Estimated by a model fitted to DFT

Formula & Method & Remark & Ideal work of separation [J/m2] \\
\hline
cubic RbGeI3(100)/orthorhombic Sr2Ta2O7(010) junction & surrogate r2SCAN+rVV10 & - & 0.38 \\
pyrite-type PdSb2(100)/orthorhombic KO(010) junction & surrogate r2SCAN+rVV10 & this method failed a lab check: work of separation & 0.49 \\
cubic HfRu(100)/monoclinic Y2Si2O7(110) junction & surrogate r2SCAN+rVV10 & this method failed a lab check: work of separation & 1.65 \\
P63/mmc Er(10-10) on I4/mmm HfH2(101) & surrogate r2SCAN+rVV10 & - & 2.44 \\